Approximate values from a learned model for known or invented materials (not simulated directly).

ML-r2SCAN meta-GGA run on Cs4GaHgBi4 [Pnma] finished: estimated smallest valence-to-conduction band separation at the same k-point = 0.92 eV
ML-HSE06 hybrid DFT run on Sc2GeO5 [P21/m] finished: estimated smallest valence-to-conduction band separation at the same k-point = 5.97 eV
ML-HSE06 hybrid DFT run on TiInTe2S3O2 [P-1] finished: estimated smallest valence-to-conduction band separation at the same k-point = 0.70 eV
ML-HSE06 hybrid DFT run on AgV(WO4)2 [R-3] finished: estimated smallest valence-to-conduction band separation at the same k-point = 2.98 eV
ML-r2SCAN meta-GGA run on Mg2TiO2(BO3) [P21/m] finished: estimated smallest valence-to-conduction band separation at the same k-point = 1.08 eV
ML-HSE06 hybrid DFT run on NaRbNbVN4 [Cc] finished: estimated smallest valence-to-conduction band separation at the same k-point = 2.68 eV
ML-HSE06 hybrid DFT run on Sc2Te2S2O13 [P-1] finished: estimated smallest valence-to-conduction band separation at the same k-point = 5.37 eV
ML-r2SCAN meta-GGA run on CsLu(SeO4)2 [R-3] finished: estimated smallest valence-to-conduction band separation at the same k-point = 4.90 eV
ML-r²SCAN+U run on Mn5Fe5Sn2As12O48 [P-1] finished: estimated smallest valence-to-conduction band separation at the same k-point = 1.28 eV
ML-r²SCAN+U run on Sr2CuSbS6 [C2/c] finished: estimated smallest valence-to-conduction band separation at the same k-point = 0.71 eV
ML-GW (G0W0@HSE06) run on Cu2Ga2Se3S [P2_1] finished: estimated smallest valence-to-conduction band separation at the same k-point = 1.69 eV
ML-HSE06 hybrid DFT run on BiSi [P2_12_12_1] finished: estimated smallest valence-to-conduction band separation at the same k-point = 0.74 eV
ML-r²SCAN+U+rVV10 run on Rb2AsTiCl6 [P-1] finished: estimated smallest valence-to-conduction band separation at the same k-point = 1.57 eV
ML-HSE06 hybrid DFT run on C15H9Br3N2O2 [P-1] finished: estimated smallest valence-to-conduction band separation at the same k-point = 3.50 eV
ML-HSE06 hybrid DFT run on Sr2In2O5 [Cmce] finished: estimated smallest valence-to-conduction band separation at the same k-point = 2.93 eV
ML-r2SCAN meta-GGA run on Ba3CdPdO6 [R-3c] finished: estimated smallest valence-to-conduction band separation at the same k-point = 2.40 eV
ML-HSEsol run on Al8ZnIn9SnN19 [P-1] finished: estimated smallest valence-to-conduction band separation at the same k-point = 2.27 eV
ML-HSE06+D3 run on Co2C8O8N12H20BrCl3 [P1] finished: estimated smallest valence-to-conduction band separation at the same k-point = 4.43 eV
ML-HSE06 hybrid DFT run on SmGaO3 [R-3c] (remark: 4f levels left out) finished: estimated smallest valence-to-conduction band separation at the same k-point = 5.89 eV
ML-r²SCAN+rVV10 run on C4H16P10O6S [P-1] finished: estimated smallest valence-to-conduction band separation at the same k-point = 4.05 eV
ML-r²SCAN+rVV10 run on SrCa3O4 [Cmmm] finished: estimated smallest valence-to-conduction band separation at the same k-point = 4.08 eV
ML-HSE06 hybrid DFT run on Yb2Te3WO12 [P42/mnm] finished: estimated smallest valence-to-conduction band separation at the same k-point = 3.58 eV
ML-r2SCAN meta-GGA run on RhSi2O(PO4)3 [P321] finished: estimated smallest valence-to-conduction band separation at the same k-point = 2.59 eV
ML-HSE06 hybrid DFT run on La3Mg2V2Bi3O16 [P1] finished: estimated smallest valence-to-conduction band separation at the same k-point = 3.89 eV